Estimated by a model fitted to DFT

monoclinic HfO2 (P21/c), Sn on the Hf sublattice directly beside substitutional Br on the O site
functional: ML-HSE06
remark: shallow levels aren't counted
+1/-1 ionization level above the VBM: 4.23 eV

hexagonal GaN, nearest-neighbor pair of a Li_i interstitial and a Cr atom at an interstitial site
functional: ML-HSE06
remark: shallow levels aren't counted
+2/+1 level, VBM-referenced: 2.17 eV